Surrogate-model predictions

formula  theory  remark  work of separation [J/m²]
defect chalcopyrite ZnAl2Se4(001) covered by monoclinic Al2O3(100)  ML-estimated r²SCAN+rVV10  -  0.47
tetragonal HgCdTe2(100) [zincblende (110)] covered by orthorhombic CaAg(001)  ML-estimated r²SCAN+rVV10  this method failed a lab check: work of separation  1.58
orthorhombic Pt2Ge3(100) covered by L21 Co2FeAl(111)  ML-estimated r²SCAN+rVV10  -  3.81
film of Ca(001) on TiN(110)  ML-estimated r²SCAN+rVV10  this method has passed no lab check, and failed one on pairs that react  2.52